# Learned estimates of DFT results (not calculations)

Te<sub>2</sub>Au<sub>2</sub>Sn (P4/mbm) by ML-r2SCAN → 633 nm reflectance 60.4 %
Y<sub>21</sub>Tm<sub>2</sub>Sn<sub>2</sub>Pt<sub>7</sub> (P6<sub>3</sub>mc) by ML-r2SCAN → density of states at the Fermi level 0.86 per eV per atom
sodium holmium fluoride (C2) by ML-r2SCAN shifted to the HSE06 gap → Abbe's number 106
ScTaGa<sub>4</sub>Cu<sub>2</sub>O<sub>11</sub> (R3) by ML-r2SCAN+U shifted to the HSE06 gap → c-axis refractive index at 589 nm 2.10